Properties predicted by machine learning for real and hypothetical materials:

At the ML-r2SCAN level, HfY2FeN (P4/mmm) (remark: probably metallic, and in good metals electrons carry most of the heat) shows an amorphous limit of the lattice thermal conductivity of 0.8 W/(m·K).